Machine-learning estimates, not calculations

Formula  Functional  Remark  Work of separation (WoS) [J/m^2]
Fm-3m Ag(110) on P-3m1 Ge2Sb2Te5(0001)  surrogate r2SCAN+rVV10  this method failed a lab check: work of separation  0.9
P42/mnm IrO2(110) on F-43m ZnS(110)  surrogate r2SCAN+rVV10  this method failed a lab check: work of separation  1.2